Approximate values from a learned model for real and hypothetical materials:

With ML-HSE06, we obtain for US2Br (Cmcm) an estimated electronic band gap of 0.94 eV.

Calculations on Nb3TiS8 (R-3m) with ML-HSE06 yield an estimated electronic band gap of 0.00 eV.

Calculations on Ho₂S₃ (P1̄, No. 2) with ML-HSE06 (remark: 4f levels left out) yield an estimated electronic band gap of 2.85 eV.

Calculations on Mg2Cd2SSe3 (C2) with ML-HSEsol yield an estimated electronic band gap of 2.63 eV.